formula  theory  remark  result
a-Al2O3 covered by Mg3Mo, with 4.5 O/nm² at the interface  ML-r2SCAN  a learned potential made the glass; this method failed a lab check  effective work function 3.34 eV
V3Sb/diamond(100)  ML-r2SCAN with HSE06 band edges  this method failed a lab check  electron barrier 3.74 eV